At the ML-r2SCAN on a learned potential's paths level, zinc diffusion via vacancies in CaY5Zn4 (space group P4/mmm) (path: the easiest) shows a migration barrier of 1.1 eV. At the ML-r2SCAN meta-GGA level, BaAu3Al (space group Immm) shows a formation energy of -0.6 eV atom⁻¹.